Estimated by a model fitted to DFT

Q: What does estimated HSE06 give for a nearest-neighbor Sr_Hf–Na_i pair in o-hafnium(IV) oxide in Pca21, no. 29 (remark: shallow levels aren't counted)?
A: The (−/+) thermodynamic transition level below the conduction band edge is 5.01 eV.